ML estimates for known or invented materials:

Crystal	Method	Remark	Predicted band gap energy by the Tauc method [eV]
non-crystalline 67.5HfO₂·32.5La₂O₃	ML-r2SCAN with HSE06's shift	a learned potential made the glass; this method failed a lab check	5.40
non-crystalline Ge₃₇Te₄₂Se₂₁	ML-r2SCAN with HSE06's shift	a learned potential made the glass; this method failed a lab check	0.64
amorphous Co67Ta33 oxide	ML-r2SCAN with HSE06's shift	a learned potential made the glass; this method failed a lab check	4.15
non-crystalline 31.9Ta₂O₅·36.9GeO₂·21.3SiO₂·9.9La₂O₃	ML-r2SCAN with HSE06's shift	a learned potential made the glass; this method failed a lab check	5.09
amorphous Ti64Nb23Al13 oxide	ML-r2SCAN with HSE06's shift	a learned potential made the glass; this method failed a lab check	4.08
amorphous Sc oxynitride with 89% N	ML-r2SCAN with HSE06's shift	a learned potential made the glass; this method failed a lab check	2.92
amorphous Ge34Te38Se28	ML-r2SCAN with HSE06's shift	a learned potential made the glass; this method failed a lab check	0.76
non-crystalline 70.1ZrO₂·20.8Ta₂O₅·9.1Nb₂O₅	ML-r2SCAN with HSE06's shift	a learned potential made the glass; this method failed a lab check	4.54
amorphous Sb oxynitride with 50% N	ML-r2SCAN with HSE06's shift	a learned potential made the glass; this method failed a lab check	2.26
non-crystalline 63.9HfO₂·33SrO·3.1Ta₂O₅	ML-r2SCAN with HSE06's shift	a learned potential made the glass; this method failed a lab check	5.40
non-crystalline 76Y₂O₃·24Ta₂O₅	ML-r2SCAN with HSE06's shift	a learned potential made the glass; this method failed a lab check	5.11
non-crystalline W₃₂As₉Sb₅₀N₉	ML-r2SCAN with HSE06's shift	a learned potential made the glass; this method failed a lab check	1.24